Estimates for ideal, clean interfaces

InSe (0001) (P63/mmc)/trigonal MgBr2 (0001) | ML-estimated r2SCAN+rVV10 | work of interfacial separation: 0.2 J/m^2
hexagonal Zr (10-10)/orthorhombic Ta5B6 (010) | ML-estimated r2SCAN+rVV10 | work of interfacial separation: 5.2 J/m^2
cubic ZrN (100)/cubic ErSb (100) | ML-estimated r2SCAN+rVV10 | work of interfacial separation: 1.3 J/m^2
C2/m CuAl(001) on F-43m ZnTe(100) | ML-estimated r2SCAN+rVV10 (remark: this method failed a lab check: work of separation) | work of interfacial separation: 1.3 J/m^2
cubic KMgF3 (100)/tetragonal Sr2TiO4 (001) | ML-estimated r2SCAN+rVV10 | work of interfacial separation: 1.9 J/m^2
trigonal Co2AlSi2 (0001)/cubic GaP (111)A | ML-estimated r2SCAN+rVV10 (remark: this method failed a lab check: work of separation) | work of interfacial separation: 1.7 J/m^2
Cmcm YGe(010) on I-42d AgInTe2(001) | ML-estimated r2SCAN+rVV10 (remark: this method failed a lab check: work of separation) | work of interfacial separation: 1.3 J/m^2
cubic YPt3 (111)/B2 SmRh (110) | ML-estimated r2SCAN+rVV10 | work of interfacial separation: 3.2 J/m^2